Estimates, from a fitted model

For each compound: ML-estimated thermal expansion coefficient [10⁻⁶/K]; ML-estimated total thermal conductivity [W/(m K)]; ML-estimated highest phonon frequency [cm⁻¹]
FeMnNiPd, 13.1 48 270
BiCrLu$_2$O$_{12}$W$_2$, 7.5 1.6 880
B$_5$Cr, 7.4 23 990
Ba$_6$Mg$_2$Nb$_6$O$_{23}$, 10.3 1.5 850
BiCuMn$_2$S$_4$, 11.0 0.9 320
AgSe$_2$Tm, 12.7 0.9 190
BBa$_3$N$_3$, 15.4 1.7 1700
H$_{27}$Hf$_2$N$_9$P$_7$, 21.9 2.4 2900
Cd$_2$Ge, 18.5 12 140
Al$_{0.4}$Mn$_{0.6}$N, 6.9 19 740
La(BiTe2)3, 15.0 0.9 140
NaAlGeO4, 9.8 3.6 910
AsBiO$_3$, 18.9 1.3 760
Al$_3$CoCuGe, 12.9 25 390
BaZr0.9V0.1O3, 8.0 3.7 670
Cs$_3$NaO$_6$Re$_2$, 21.1 1.2 770
Cu$_{0.9}$Sb$_{0.1}$, 17.6 60 230
K3ZrMoH2Se5F5, 28.0 0.9 1500
SmRh13, 8.2 44 260
CaGa4Se7, 10.7 0.9 300
PtZn$_4$, 15.8 29 250
Al$_2$Ba$_4$CuH$_{20}$Mg$_2$, 16.9 2.1 1600
InO$_3$Sc, 7.6 14 640
K$_{0.1}$Na$_{0.9}$F, 33.2 7.2 300
Ca0.94Co0.06O, 13.1 7.6 420
H$_2$MgO$_5$W, 12.5 2.5 2500
Ga$_4$NiO$_{12}$P$_2$, 7.2 3.7 1200
Eu$_2$Se$_7$Ti$_2$, 12.9 0.9 280
Ni0.39Zn0.61O (space group Fm-3m), 12.5 7.2 470
P$_{0.904}$W$_{0.096}$, 7.9 7.8 520
Ho$_3$Ir$_2$, 10.5 8 190
Al$_{1.977}$Fe$_{0.0252}$Co$_{0.0028}$Si$_{0.995}$Te$_5$, 12.2 1.6 450